Q: What does ML-r²SCAN+rVV10 give for C6H16BrN in P-1?
A: The predicted band gap is 5.50 eV.

Q: What does ML-r²SCAN give for Cs₂Bi₂Ga₂O₇ in #164?
A: The predicted band gap is 3.92 eV.

Q: What does ML-r²SCAN+U+rVV10 give for Fe₃Te₂Cl₅ in #44?
A: The predicted band gap is 0.89 eV.

Q: What does ML-r²SCAN+rVV10 give for HfTiInN in #164?
A: The predicted band gap is 0.00 eV.

Task: estimate the ML-r²SCAN result for Sr₂InTaO₆ in #12.
Answer: predicted band gap 4.78 eV

Task: estimate the ML-r²SCAN result for ScMgAg2Au4 in R-3m.
Answer: predicted band gap 0.00 eV

Q: What does ML-r²SCAN give for CdGa2SiAs4 in I-42m?
A: The predicted band gap is 0.90 eV.

Task: estimate the ML-r²SCAN+rVV10 result for PdIn3 in P42/mnm.
Answer: predicted band gap 0.00 eV

Q: What does ML-r²SCAN give for NdInO₃ (neodymium indate) in #161 (remark: 4f levels left out)?
A: The predicted band gap is 3.33 eV.

Task: estimate the ML-r²SCAN result for La₂Ir₃Ga in #166.
Answer: predicted band gap 0.00 eV

Task: estimate the ML-r²SCAN+rVV10 result for Hf₂Fe₆Ag₄As₇N in #146.
Answer: predicted band gap 0.00 eV

Task: estimate the ML-r²SCAN+U result for KMnVSeO₅ in #2.
Answer: predicted band gap 2.22 eV

Task: estimate the ML-r²SCAN result for NiAlF₅ in #19.
Answer: predicted band gap 3.31 eV

Q: What does ML-r²SCAN+rVV10 give for ReSi₃Te₇S in #10?
A: The predicted band gap is 0.45 eV.

Task: estimate the ML-r²SCAN result for Mg₂NiZnAl₄ in #25.
Answer: predicted band gap 0.00 eV

Task: estimate the ML-r²SCAN result for Ti2Mn6Co3Ge6Pd3Au4 in P-1.
Answer: predicted band gap 0.00 eV